README: all listed values are machine-learned estimates of what the stated method would give and should not be cited as calculations or measurements. Some random noise has been added.

This section concerns N at a site normally held by Si at the Si(110) face beneath a layer of VGe2 (remark: an idealized interface), whose bulk-to-interface segregation energy in ML-estimated r2SCAN is -1.5 eV.
Checked the ML-estimated r2SCAN dopant segregation energy for the K/SiGe(110) interface with an extra Cu atom between lattice sites (remark: an idealized interface) and got about -1.71 eV.
For one Se atom in place of a host Si atom at the interface between Ir (fcc) and Si(001) (remark: an idealized interface), the segregation energy (minimum dopant energy over interface sites minus its energy within the semiconductor) at the ML-estimated r2SCAN level of theory is about -2.26 eV.
Within ML-estimated r2SCAN, the interfacial segregation energy (energy at the preferred interface site, taking the semiconductor interior as zero) for an interface between Ca (fcc) and Si(110) containing one Zr atom in an interstitial position (remark: an idealized interface) comes to -0.83 eV.
In the case of one C atom in an interstitial position placed at the YGa2-on-Si(111) interface (remark: an idealized interface), the segregation energy per dopant atom from ML-estimated r2SCAN is -2.2 eV.
Next is the Cu_i defect located at the Si(001)/Os boundary (remark: an idealized interface), where ML-estimated r2SCAN puts the segregation energy (dopant energy at the best interface site minus that inside the semiconductor) at -2.0 eV.
Evaluating the dopant segregation energy (positive if the dopant prefers the semiconductor interior to every interface site) for an interface between amorphous Si0.6Ca0.4O1.16N0.29 and SiGe(001) containing Be at a site normally held by Si (remark: an idealized interface; a learned potential made the glass) with ML-estimated r2SCAN gives about -0.9 eV.
Here the best-site segregation energy for interstitial Ag in the interfacial region of CuS2/Si(110) (remark: an idealized interface) is given by ML-estimated r2SCAN as -2.2 eV.
In this work, the minimum segregation energy (interface minus semiconductor interior, at the most favourable site) for an extra Zr atom between lattice sites at the Si(111) face beneath a layer of Pb (remark: an idealized interface) at the ML-estimated r2SCAN level is -1.9 eV.
This section concerns the TiIr/Si(001) heterointerface hosting Ga substituting for Si (remark: an idealized interface), whose segregation energy per dopant atom in ML-estimated r2SCAN is -1.1 eV.
In the case of In occupying one Si site at the interface of Si(001) with an overlayer of Be5Au (remark: an idealized interface), the dopant segregation energy (best interface site relative to the semiconductor interior, negative if the interface is preferred) from ML-estimated r2SCAN is -2.01 eV.
Our ML-estimated r2SCAN estimate of the bulk-to-interface transfer energy (dopant energy at the best interface site minus that in the semiconductor) for Rh2Si (Co2Si type) on Si(111) with Mg on a host lattice site at the interface (remark: an idealized interface) is -4.0 eV.
